{"formula": "Ca3Ga2Ge3", "sg": "#62", "xc": "ML-HSE06", "predicted band gap [eV]": 0.00}
{"formula": "Mo3Ba in contact with HfO2", "xc": "ML-r²SCAN", "remark": "a learned potential made the glass; this method failed a lab check", "effective work function [eV]": 3.28}
{"formula": "NiSeS", "sg": "Imma", "xc": "ML-r²SCAN", "predicted band gap [eV]": 0.00}
{"formula": "Ba4TiN4", "sg": "#2", "case": "neutral nitrogen-site vacancy (V_{N}), N-rich", "xc": "ML-r²SCAN", "formation energy [eV]": 2.57}
{"formula": "Cu (111) on a Ni2Si (100) substrate", "xc": "ML-r2SCAN+rVV10", "remark": "this method failed a lab check", "work of interfacial separation per unit area [J/m²]": 3.25}
{"formula": "Zn4Cd7Cu2O12", "sg": "#3", "case": "migration of the zinc vacancy, ion charge: 2, path: the easiest", "xc": "ML-HSE06 on a learned potential's paths", "migration barrier Em [eV]": 1.29}
{"formula": "crystalline Sc3TaN4 in contact with HfO2", "xc": "ML-r²SCAN", "remark": "a learned potential made the glass; this method failed a lab check", "effective work function [eV]": 3.47}
{"formula": "Pnma MgB4(101) on P42/mnm TiO2(101)", "xc": "ML-r2SCAN+rVV10 with HSE06 band edges", "valence band discontinuity ΔEv (positive if higher in MgB4) [eV]": 3.11}